Surrogate-model predictions

The Ca-Si pair (Ca<sub>Zr</sub>–Si<sub>O</sub>) in m-zirconium(IV) oxide was studied in ML-HSE06 hybrid DFT, where its pairing energy for n-type limit, E<sub>F</sub> = E<sub>c</sub> (energy released on pairing) equals -0.87 eV. Within surrogate HSE06 hybrid DFT, the As-Fe pair (As<sub>O</sub>–Fe<sub>Hf</sub>) in baddeleyite-type hafnium(IV) oxide is found to have a pairing energy for As<sub>O</sub> (q = -1) + Fe<sub>Hf</sub> (q = -2) ⇌ (As<sub>O</sub>-Fe<sub>Hf</sub>) (q = -3) (energy released on pairing) of 0.1 eV. The Mo-Li pair (Mo<sub>Ga</sub>–Li<sub>i</sub>) in β-gallium sesquioxide was studied in ML-estimated HSE06 hybrid DFT, where its pairing energy for Mo<sub>Ga</sub> (q = +2) + Li<sub>i</sub> (q = +1) ⇌ (Mo<sub>Ga</sub>-Li<sub>i</sub>) (q = +3) (energy released on pairing) equals -0.71 eV. Within ML-predicted HSE06 hybrid DFT, the K-Y pair (K<sub>Ga</sub>–Y<sub>Ga</sub>) in wurtzite gallium mononitride [No. 186] is found to have a pairing energy for K<sub>Ga</sub> (q = -1) + Y<sub>Ga</sub> (q = 0) ⇌ (K<sub>Ga</sub>-Y<sub>Ga</sub>) (q = -1) (energy released on pairing) of 0.13 eV. Within ML-predicted HSE06 hybrid DFT, the Ti-Na pair (Ti<sub>Si</sub>–Na<sub>i</sub>) in 4H-carborundum is found to have a pairing energy for neutral defects (energy released on pairing) of 1.05 eV. Within ML-estimated HSE06 hybrid DFT, the Sc-vacancy pair (Sc<sub>Hf</sub>–V<sub>Zr</sub>) in ordered Hf<sub>0.5</sub>Zr<sub>0.5</sub>O<sub>2</sub> [No. 7] (an ordered alloy) is found to have a pairing energy for Sc<sub>Hf</sub> (q = -1) + V<sub>Zr</sub> (q = -2) ⇌ (Sc<sub>Hf</sub>-V<sub>Zr</sub>) (q = -3) (energy released on pairing) of -0.01 eV.